ML-r2SCAN gives Sr3CdO4 (Cmmm) (remark: without LO-TO splitting) a highest optical phonon frequency at Γ of 436 cm-1.

ML-r2SCAN gives Ag$_{13}$Sb$_2$ (P$\bar{1}$, No. 2) (remark: without LO-TO splitting) a highest optical phonon frequency at Γ of 164 cm-1.

ML-r2SCAN predicts that Y$_3$Al$_{30}$Ni$_4$Pd$_2$ (Cmcm, No. 63) (remark: without LO-TO splitting) has a highest optical phonon frequency at Γ of 420 cm-1.

ML-r2SCAN gives Mg$_2$ScSbO$_6$ (R3, No. 146) (remark: without LO-TO splitting) a highest optical phonon frequency at Γ of 713 cm-1.

ML-r2SCAN predicts that Cs$_2$CaSnF$_8$ (Cc, No. 9) (remark: without LO-TO splitting) has a highest optical phonon frequency at Γ of 571 cm-1.

ML-r2SCAN predicts that Ca$_2$Bi$_2$O$_2$S$_3$ (C2/m, No. 12) (remark: without LO-TO splitting) has a highest optical phonon frequency at Γ of 558 cm-1.

ML-r2SCAN predicts that Cs$_2$Hf(NO$_3$)$_6$ (P2$_1$/c, No. 14) (remark: without LO-TO splitting) has a highest optical phonon frequency at Γ of 1569 cm-1.

ML-r2SCAN gives YZn$_2$O$_4$ (I4$_1$/a, No. 88) (remark: without LO-TO splitting) a highest optical phonon frequency at Γ of 619 cm-1.

ML-r2SCAN+rVV10 predicts that BaIn3Ir5F30 (P-1) (remark: without LO-TO splitting) has a highest optical phonon frequency at Γ of 675 cm-1.

ML-r2SCAN predicts that LiScS$_2$ (P6$_3$mc, No. 186) (remark: without LO-TO splitting) has a highest optical phonon frequency at Γ of 393 cm-1.

ML-r2SCAN+U gives CaTi$_2$NbAgPbO$_9$ (R3, No. 146) (remark: without LO-TO splitting) a highest optical phonon frequency at Γ of 833 cm-1.

ML-r2SCAN predicts that H$_5$C$_7$ClO$_5$ (F$\bar{4}$3m, No. 216) (remark: without LO-TO splitting) has a highest optical phonon frequency at Γ of 3321 cm-1.